compound & method & remark & hole barrier from the first layer into the second [eV] \\
\hline
GaAs–Al0.6875In0.3125P heterointerface (substrate: In0.8125Ga0.1875P(110)) & ML-HSE06 + spin-orbit coupling & this method failed a lab check & 0.74 \\